Surrogate-model predictions

| Compound | Theory | Remark | Ideal work of separation [J m-2] |
|---|---|---|---|
| I4/mmm WSi2(001) on Pm-3m Pd3Sn(100) | ML-r²SCAN+rVV10 | - | 4.32 |
| YSi(001)/Cu3VS4(110) stack | ML-r²SCAN+rVV10 | this method failed a lab check: work of separation | 1.59 |
| MgAg(111)/Co2AlSi2(0001) stack | ML-r²SCAN+rVV10 | - | 2.2 |
| scheelite-type CaMoO4(001) with a Cr(110) overlayer | ML-r²SCAN+rVV10 | this method failed a lab check: a work of adhesion's change between two substrates | 1.86 |
| orthorhombic perovskite-type YAlO3(100) with a TiN(001) overlayer | ML-r²SCAN+rVV10 | this method failed a lab check: a work of adhesion's change between two substrates | 1.4 |
| Zr5Te4(110)/CaAg(111) stack | ML-r²SCAN+rVV10 | - | 1.03 |
| ZnGa2O4(100)/BiCuS2(001) stack | ML-r²SCAN+rVV10 | - | 1.17 |
| IrO2(100)/SrMnO3(110) stack | ML-r²SCAN+rVV10 | this method failed a lab check: work of separation | 2.93 |
| MnO2(100)/Ca2AsI(0001) stack | ML-r²SCAN+rVV10 | - | 0.52 |
| NiO(100)/Sr3V2O8(01-15) stack | ML-r²SCAN+rVV10 | - | 1 |
| hexagonal ZnS(0001)A/CaF2(111) stack | ML-r²SCAN+rVV10 | - | 0.32 |
| Ca(111) on IrO2(110) (rutile structure) | ML-r²SCAN+rVV10 | this method has passed no lab check, and failed one on pairs that react | 4.51 |
| α-W(100)/AgInTe2(110) stack | ML-r²SCAN+rVV10 | this method failed a lab check: work of separation | 2.59 |
| Pnma TiSi(110) on Fm-3m TaC(100) | ML-r²SCAN+rVV10 | - | 1.75 |
| Na(100)/ScAs(100) stack | ML-r²SCAN+rVV10 | - | 0.67 |
| TiAl3(112)/SrSn(001) stack | ML-r²SCAN+rVV10 | - | 1.3 |
| Li(100)/LaZn5(11-21) stack | ML-r²SCAN+rVV10 | - | 1.65 |
| Pm-3m HfRu(110) on Pm-3m TmTl(111) | ML-r²SCAN+rVV10 | - | 2.81 |
| Ta2O5(100)/BeO(0001)A stack | ML-r²SCAN+rVV10 | - | 1.71 |
| TaN(10-10) (P-62m)/NbSe2(0001) stack | ML-r²SCAN+rVV10 | - | 2.25 |
| Nb3Au(100)/Au(100) stack | ML-r²SCAN+rVV10 | - | 3.7 |
| Mo(100)/Ba3P4(010) stack | ML-r²SCAN+rVV10 | this method failed a lab check: work of separation | 2.26 |
| WN(0001)/Re(0001) stack | ML-r²SCAN+rVV10 | - | 7.96 |
| PtTe2(0001)/Pt2Ge3(100) stack | ML-r²SCAN+rVV10 | - | 1.24 |
| SrBr2(100)/YCuO2(10-10) stack | ML-r²SCAN+rVV10 | - | 1.07 |
| SrBi2Ta2O9(100)/CaS(100) stack | ML-r²SCAN+rVV10 | - | 1.16 |
| I4/mcm Zr2Si(101) on I-4 ZnGa2Se4(100) | ML-r²SCAN+rVV10 | this method failed a lab check: work of separation | 1.76 |
| CaS(100)/CdSiAs2(110) stack | ML-r²SCAN+rVV10 | - | 0.53 |
| ScNi2(100)/YNi2(100) stack | ML-r²SCAN+rVV10 | - | 4.34 |
| Cmcm YGe3(001) on Pnma Nb2C(100) | ML-r²SCAN+rVV10 | - | 2.93 |
| PdGe(111)/GeS(100) stack | ML-r²SCAN+rVV10 | this method failed a lab check: work of separation | 0.99 |
| SrMg2As2(0001)/K2S(111) stack | ML-r²SCAN+rVV10 | - | 0.46 |